Machine-learning estimates, not calculations

[ML-estimated r²SCAN+rVV10] film of Pt₅Se₄ (001) [P2₁/c] on HfMo₂ (110) [Fd3̄m]: ideal work of separation = 3.35 J/m^2
[ML-estimated r²SCAN+rVV10] film of NbAs (001) [I4₁md] on GdNbO₄ (110) [C2/c] (remark: this method failed a lab check: work of separation): ideal work of separation = 1.83 J/m^2
[ML-estimated r²SCAN+rVV10] film of PrHg (110) [Pm3̄m] on V₆Si₅ (011) [Ibam]: ideal work of separation = 2.38 J/m^2
[ML-estimated r²SCAN+rVV10] Pnma GeS(100) on P-3m1 BaMg2P2(0001): ideal work of separation = 0.62 J/m^2
[ML-estimated r²SCAN+rVV10] film of Ba₂MgWO₆ (110) [Fm3̄m] on LiCoO₂ (101̄4) [R3̄m]: ideal work of separation = 1.06 J/m^2
[ML-estimated r²SCAN+rVV10] film of KHoS₂ (0001) [R3̄m] on YCuS₂ (001) [Pnma]: ideal work of separation = 0.56 J/m^2
[ML-estimated r²SCAN+rVV10] film of NbTe₄ (111) [P4/mcc] on Li₃Sb (111) [Fm3̄m] (remark: this method failed a lab check: work of separation): ideal work of separation = 0.85 J/m^2
[ML-estimated r²SCAN+rVV10] Pm-3m LaZn(110) on Pbcn CaNb2O6(100) (remark: this method failed a lab check: work of separation): ideal work of separation = 1.52 J/m^2
[ML-estimated r²SCAN+rVV10] WO₃ (010) covered by Zn (0001) (remark: this method failed a lab check: a work of adhesion's change between two substrates): ideal work of separation = 0.58 J/m^2
[ML-estimated r²SCAN+rVV10] film of YB₄ (100) [P4/mbm] on Zr₅Ge₃ (0001) [P6₃/mcm]: ideal work of separation = 3.27 J/m^2
[ML-estimated r²SCAN+rVV10] P4/mmm TaRu(110) on F-43m InP(110) (remark: this method failed a lab check: work of separation): ideal work of separation = 2.75 J/m^2
[ML-estimated r²SCAN+rVV10] R-3c LaCuO3(11-20) on R-3c Cr2O3(01-12) (remark: this method failed a lab check: work of separation): ideal work of separation = 1.32 J/m^2